## BeSe (beryllium selenide) (P6₃mc, No. 186)
ML-r²SCAN results
effective mass of electrons: 0.40 mₑ

## Sc₂Nb₇Cr₇SnSe₃₆ (I4/m, No. 87), Se diffusing interstitially, path: the easiest
ML-r2SCAN on a learned potential's paths results
migration energy barrier: 0.49 eV